Estimates for ideal, clean interfaces

- CoB(001) (Pnma) on a Mo3Ge(110) (Pm-3n) substrate: ML-estimated r2SCAN+rVV10 work of separation 4.78 J/m²